Rough figures, taken from calculations and perturbed at random

Si, vacancy–In defect pair (Va_Si–In_Si)
functional: approximate HSE06
pairing energy (isolated defects minus complex) for In_Si^-1 + Va_Si^+1 → (In_Si–Va_Si)^0: 2.32 eV

Ge, O–Ga defect pair (O_i–Ga_Ge)
functional: approximate HSE06
pairing energy (isolated defects minus complex) for neutral pair from neutral constituents: -0.02 eV